None of the values below was calculated or measured; each is a machine-learned estimate of what the named method would yield. Some random noise has been added.

What does surrogate r2SCAN give for the separation energy per unit area (after relaxation, impurity kept on the side that minimizes the energy) of Al(001) deposited over 11.4 atoms/nm² of hydrogen on MgO(001) (remark: not checked against measurements)? 0.17 J m⁻².
We report the surrogate r2SCAN+rVV10 film-substrate work of separation (including relaxation, with the impurity remaining on the surface where it is more stable) for the Au(111)/TaSi$_2$(11$\bar{2}$1) junction incorporating 6.1e14 chlorine atoms per square centimetre (remark: this method has passed no lab check, and failed one on pairs that react) as 0.28 J m⁻².
For the interface between Nb(110) and V$_2$C(111) containing an amount of hydrogen equivalent to 1/2 ML (remark: this method has passed no lab check, and failed one on pairs that react), the surrogate r2SCAN+rVV10 interfacial work of separation is about 3.7 J m⁻².
For a film of Ru(0001) on β-silicon nitride-structured Si$_3$N$_4$(10$\bar{1}$0) with 10.2 atoms/nm² of fluorine at the interface (remark: not checked against measurements), the surrogate r2SCAN relaxed separation work is 1.04 J m⁻².
Here the relaxed separation work (lower of the values for leaving the impurity on the film or on the substrate) for a film of Pd(001) on RuO$_2$(100) with phosphorus impurities at 6.0e14 cm⁻² at the interface (remark: this method has passed no lab check, and failed one on pairs that react) is given by surrogate r2SCAN+rVV10 as 1.73 J m⁻².
The surrogate r2SCAN+rVV10 value of the work of separation after relaxation for the Cu(001)/Al-terminated V$_2$AlC(0001) stack with chromium at an areal density of 7.0 nm^-2 between the layers (remark: this method has passed no lab check, and failed one on pairs that react) is 2.7 J m⁻².
